About these data: all values are estimated by a machine-learned model of the named method and are neither calculated nor measured. Some random noise has been added.

The pair binding strength (energy by which the neutral pair lies below its separate neutral constituents) for the F adatom next to the Be-on-W substitution in WSe2 monolayer, according to surrogate hybrid DFT (HSE06), is 2.0 eV.
For reference, the surrogate hybrid DFT (HSE06) binding energy E_b (> 0 is attractive) for neutral defects for a nitrogen-for-oxygen substitution paired with a scandium-for-copper substitution in cuprite (Cu2O) is 1.5 eV.
The value we adopt for the surrogate hybrid DFT (HSE06) complex binding energy for neutral defects (isolated defects minus complex) of a pair made of Fe on the Zr site and Cr on the Zr site in monoclinic ordered Hf0.5Zr0.5O2 (Pc, monoclinic, an ordered alloy) is about 1.32 eV.
Based on surrogate hybrid DFT (HSE06), the complex binding energy (neutral pair from neutral constituents, > 0 is attractive) for Ba on Ca's site next to interstitial Zr in CaF2 (Fm-3m) is estimated at 1.08 eV.
Using surrogate hybrid DFT (HSE06), we find that the association energy (neutral defects, isolated defects minus complex) for a platinum substitutional on silicon adjacent to a sulfur substitutional on oxygen in alpha-quartz SiO2 (P3221) is 2.4 eV.
For a system consisting of the In_Al–O_N pair in wurtzite aluminum nitride, the surrogate hybrid DFT (HSE06) binding energy (positive if they attract) (between neutral defects) is about 1.3 eV.
As for a nitrogen–niobium defect pair (N_Se–Nb_W) in 2H-WSe₂, the pair binding energy for neutral pair from neutral constituents (positive = bound) with surrogate hybrid DFT (HSE06) comes out at about 0.3 eV.
For the Ag_{Hf}-Co_{Hf} complex in monoclinic HfZrO4 (Pc, ordered alloy phase), surrogate hybrid DFT (HSE06) gives the binding energy (positive if they attract) (between neutral defects) as 0.6 eV.
Modelling the carbon–chromium complex (Cᵢ–Cr_Ti) in anatase (titania) with surrogate hybrid DFT (HSE06), one finds that the binding energy (positive = bound) for neutral defects is 1.2 eV.
Result for Sb on O's site next to Sr on Ti's site in rutile TiO2 (P42/mnm), surrogate hybrid DFT (HSE06) level, pair binding energy (positive = bound) for neutral pair from neutral constituents: 3.2 eV.
Q: What is the surrogate hybrid DFT (HSE06) pair binding energy for neutral defects (isolated defects minus complex) for the Be-Al pair (Be_{Hf}–Al_{i}) in monoclinic HfO2? A: about 7.2 eV.
Modelling a calcium–carbon defect pair (Ca(Zn)–Cᵢ) in zinc blende ZnSe with surrogate hybrid DFT (HSE06), one finds that the E_bind for neutral pair from neutral constituents (> 0 is attractive) is about 0.6 eV.
Within surrogate hybrid DFT (HSE06), the complex binding energy for neutral pair from neutral constituents (positive if bound) for yttrium replacing cerium adjacent to zinc at an interstitial site in ceria (CeO₂) comes to 1.05 eV.
